Surrogate-model predictions

At the ML-DFT-r2SCAN level, interstitial barium diffusion in InGaAs<sub>2</sub> in P-4m2, no. 115 (ordered zinc-blende, q = +2) shows a migration barrier of 1.32 eV.
According to ML-DFT-r2SCAN, Cu migration by the interstitial mechanism in Sc2O3 in Ia-3 (bixbyite, charge +2) has a migration barrier of 1.05 eV.
At the surrogate DFT-HSE06 level, interstitial selenium diffusion in calcium difluoride in Fm-3m, no. 225 (fluorite-type, q = -2) shows a migration barrier of 1.05 eV.
At the ML-predicted DFT-r2SCAN level, vacancy-mediated scandium diffusion on the carbon sublattice in carborundum in P6<sub>3</sub>mc, no. 186 (4H, q = -2) shows a migration barrier of 4.05 eV.
At the ML-DFT-r2SCAN level, vacancy-mediated potassium diffusion on the cobalt sublattice in cobalt metal in P6<sub>3</sub>/mmc, no. 194 (hcp) shows a migration barrier of 1.51 eV.
According to ML-predicted DFT-r2SCAN, vacancy-mediated copper diffusion on the yttrium sublattice in yttrium(III) oxide in Ia-3, no. 206 (bixbyite, q = -5) has a migration barrier of 1.95 eV.
According to ML-DFT-r2SCAN, vacancy-mediated barium diffusion on the cobalt sublattice in cobalt disilicide in Fm-3m, no. 225 (fluorite-type) has a migration barrier of 3.12 eV.
At the estimated DFT-HSE06 level, interstitial tin diffusion in zinc telluride in F-43m, no. 216 (zinc-blende, q = 0) shows a migration barrier of 0.7 eV.